Task: estimate the ML-r²SCAN+U result for NaGdAg6O8 (Pm-3).
Answer: formation energy from the elements -0.93 eV per atom

Task: estimate the ML-r2SCAN meta-GGA result for Ba2Ag6In (P-3m1).
Answer: formation energy from the elements -0.21 eV per atom

Task: estimate the ML-r²SCAN+rVV10 result for NPdTe (C2/m).
Answer: formation energy from the elements -0.20 eV per atom

Q: What does ML-r²SCAN+rVV10 give for Pt3VSe4 (P-43m)?
A: The formation energy from the elements is -0.34 eV per atom.